# Predictions of a model fitted to DFT

[ML-r2SCAN+rVV10] rhombohedral FeGe₇Te₈(112̄0) (R3m, No. 160), from the bulk band edges: ionization energy = 4.7 eV
[ML-HSE] triclinic C₂₀H₂₆O₁₆Fe₂(100) (P1̄, No. 2), from the bulk band edges: ionization energy = 6.3 eV
[ML-r²SCAN] Mg2Ta2O7 (C2/m), (10-1) surface, from the bulk band edges: ionization energy = 8.4 eV
[ML-HSE] trigonal Bi₂Te₃(21̄1̄2) (P3̄1c, No. 163), from the bulk band edges: ionization energy = 5.2 eV
[ML-HSE] trigonal SrMg₂P₂(101̄1) (P3̄m1, No. 164), from the bulk band edges: ionization energy = 4.1 eV
[ML-r2SCAN+rVV10] monoclinic CsInCl₂(101̄) (C2/m, No. 12), from the bulk band edges: ionization energy = 4.9 eV
[ML-HSE] Zn2OSe (P21), (10-1) surface, from the bulk band edges: ionization energy = 6.4 eV
[ML-HSE] monoclinic V₃O₆N(010) (Cm, No. 8), from the bulk band edges: ionization energy = 7.8 eV